# Surrogate-model predictions for materials that may not exist (not first-principles results)

ML-r2SCAN+rVV10 with HSE06 band edges predicts that the hexagonal MoS$_2$(0001)/BiSe$_2$(100) interface has a valence offset (film less substrate) of -0.14 eV.

ML-DFT (r2SCAN) gives W–Ge–Al–O glass (15.8 at.% W, 8.9 at.% Ge, 4 at.% Al and 71.3 at.% O) (remark: a learned potential made the glass) a static dielectric constant of 7.6.

ML-DFT (r2SCAN) predicts that Hf dissolved in Ag at 600 K has a free energy of segregation to grain boundaries of -0.09 eV.

ML-DFT (r2SCAN) gives orthorhombic Er$_2$Cu$_5$Ge$_2$Pd (Pnma, No. 62) a plasma frequency of 3.13 eV.

ML-r2SCAN+U predicts that GaMoO4 (I41/amd) has a hole mass of 3.3 m_e.

ML-DFT (r2SCAN) predicts that TlPaVO5 (C2/c) has a formation energy of -2.77 eV/atom.

ML-G0W0 with spin-orbit coupling gives cubic Ca$_3$LaAs$_3$ (P2$_1$3, No. 198) a predicted band gap of 1.83 eV.

ML-DFT (r2SCAN) predicts that orthorhombic Zr$_4$Ta$_8$Ga$_4$C$_3$O$_2$ (Pmm2, No. 25) has a shear modulus of 109 GPa.

ML-DFT (r2SCAN) gives tetragonal Li$_2$CaF$_4$ (P4$_1$22, No. 91) a bulk modulus of 59 GPa.

ML-r2SCAN with HSE06's shift predicts that GeSbS glass (atomic ratio Ge:Sb:S = 19:54:27) (remark: a learned potential made the glass; this method failed a lab check) has a predicted Tauc gap of 0.29 eV.

ML-r2SCAN with HSE06 band edges predicts that NbN on top of ZnO(000$\bar{1}$) (remark: this method failed a lab check) has an electron barrier of 0.11 eV.

ML-DD-RSH-CAM predicts that antisite Sb on the O sublattice in tetragonal YZnSbO (P4/nmm, No. 129) (remark: further charges may be stable) has a transition level above valence band (0/-1) of 0.61 eV.

ML-DFT (r2SCAN) gives amorphous Al51Si31Ta18 oxide (remark: a learned potential made the glass) a formation energy of -3.01 eV/atom.

ML-DFT (r2SCAN) predicts that a (100)-oriented surface of orthorhombic Ca$_3$Ti$_2$O$_7$ (Imm2, No. 44) has an ionization energy of 4.82 eV.

ML-r2SCAN+rVV10 predicts that the P–S antisite pair in tetragonal V$_4$Cu$_3$P$_2$S$_{18}$ (P4/mmm, No. 123) (charge: 0) has an energy to exchange two nearby atoms of 2.52 eV.

ML-r2SCAN, quasi-harmonic to first order gives Ca2Pt3O8 (R-3m) a mean linear thermal expansion at 300 K by r2SCAN of 5.0 10⁻⁶/K.